{"formula": "Te2CuSn3Sc4", "sg": "P-4m2", "xc": "ML-r2SCAN+rVV10", "ε_2 at 5 eV excluding the intraband (Drude) term": 8.8}
{"formula": "trigonal Ge3S6O6N8", "sg": "P-3", "xc": "ML-r2SCAN shifted to the HSE06 gap with spin–orbit coupling", "refractive index perpendicular to the c axis at 589 nm": 2.03}
{"formula": "YNb2Zn3", "sg": "I4/mmm", "xc": "ML-r²SCAN", "Debye temperature [K]": 314}
{"formula": "tetragonal CsTl2MnBr5", "sg": "I4/mcm", "xc": "ML-r2SCAN+rVV10 shifted to the HSE06 gap", "predicted absorption onset relative to the band gap [eV]": 0.160}
{"formula": "monoclinic BaPd3Zn9", "sg": "C2/m", "xc": "ML-r²SCAN", "Debye temperature [K]": 233}
{"formula": "tetragonal MgCd4Be3Te8", "sg": "P-4", "xc": "ML-r2SCAN+rVV10 shifted to the HSE06 gap", "real part of the complex refractive index at 589 nm": 2.89}
{"formula": "Ti2Nb7MoTe4Se12", "sg": "P-6m2", "xc": "ML-r²SCAN", "magnitude of the spin polarization at the Fermi level [%]": 22.4}
{"formula": "GdGa2Mo3P3S6O13", "sg": "C2/c", "xc": "ML-r2SCAN+U", "vibrational Helmholtz energy A_vib at 1000 K [meV atom⁻¹]": -216}